Approximate values: calculated results with some random noise added.

What does approximate r²SCAN give for the energy relative to the main interface site (in place of Si, in the sixth atomic layer of Si) of In incorporated on Ge or Si sites at the boundary between the Ge layer and the underlying Si(111) (1.95×10¹⁴ atoms/cm²)? 0.4 eV.
Question: For substitutional Bi on Ge or Si sites at the Si0.5Ge0.5/Si(001) interface (1.69×10¹⁴ atoms/cm²) (remark: the alloy is an ordered stand-in), what is the energy relative to the main interface site (in place of Si, in the interior of Si) in approximate r²SCAN? Answer: 0.0 eV.
The approximate r²SCAN data give the energy relative to the main interface site (in place of As, in the eighth atomic layer of GaAs) for C substituting for As at the Al0.25Ga0.75As/GaAs(001) heterointerface (1.56×10¹⁴ atoms/cm²) as 0.13 eV.
[approximate r²SCAN] The energy relative to the main interface site (in place of N, in the sixth atomic layer of GaN) for Bi substituting for N at the Al0.25Ga0.75N/GaN(0001) heterointerface (2.85×10¹⁴ atoms/cm²) is about 0.0 eV.
Approximate r²SCAN predicts the energy relative to the main interface site (in place of Ga, in the seventh atomic layer of GaAs) for Cd_Al or Cd_Ga at the Al0.25Ga0.75As/GaAs(001) interface (1.56×10¹⁴ atoms/cm²) to be 0.0 eV.
Within the approximate r²SCAN approximation, the energy relative to the main interface site (in place of Si, in the first atomic layer of Si) for Se in place of Ge or Si at the interface of Si0.5Ge0.5 on Si(111) (1.95×10¹⁴ per cm²) (remark: the alloy is an ordered stand-in) takes the value 0.1 eV.
The approximate r²SCAN result for the energy relative to the main interface site (in place of Ge, in the first atomic layer of Si0.5Ge0.5) of C in place of Ge or Si at the interface of Si0.5Ge0.5 on Si(111) (1.95×10¹⁴ per cm²) (remark: the alloy is an ordered stand-in) is 0.1 eV.
Evaluating the energy relative to the main interface site (in place of Ga, in the eighth atomic layer of GaAs) for Sn in place of Al or Ga at the interface of AlAs on GaAs(001) (1.56×10¹⁴ per cm²) with approximate r²SCAN gives 0.10 eV.
Using approximate r²SCAN, we find that the energy relative to the main interface site (in place of Si, in the third atomic layer of Si) for P incorporated on Ge or Si sites at the boundary between the Ge layer and the underlying Si(111) (1.95×10¹⁴ atoms/cm²) is about -0.02 eV.
The predicted energy relative to the main interface site (as an interstitial, in the interface) for the F interstitial at the interface between Ge and the Si(110) substrate (1.59×10¹⁴ atoms/cm²), using approximate HSE06, is about -0.05 eV.
Estimated energy relative to the main interface site (in place of N, in the interior of AlN) for P in place of N at the interface of AlN on GaN(0001) (2.85×10¹⁴ per cm²) (approximate HSE06): 1.36 eV.
Approximate r²SCAN puts the energy relative to the main interface site (in place of Si, in the second atomic layer of Si) for S in place of Ge or Si at the interface of Si0.75Ge0.25 on Si(110) (1.19×10¹⁴ per cm²) (remark: the alloy is an ordered stand-in) at about 0.0 eV.
Turning to Se in place of Ge or Si at the interface of Ge on Si(110) (1.59×10¹⁴ per cm²), the approximate HSE06 energy relative to the main interface site (in place of Ge, in the first atomic layer of Ge) amounts to 0.1 eV.
According to approximate r²SCAN, the energy relative to the main interface site (in place of Si, in the third atomic layer of Si) for Al incorporated on Ge or Si sites at the boundary between the Ge layer and the underlying Si(001) (1.69×10¹⁴ atoms/cm²) equals 0.52 eV.
Based on approximate r²SCAN, the energy relative to the main interface site (in place of Si, in the first atomic layer of Si) for substitutional Sn on Ge or Si sites at the Si0.5Ge0.5/Si(111) interface (1.95×10¹⁴ atoms/cm²) (remark: the alloy is an ordered stand-in) is estimated at about -0.02 eV.
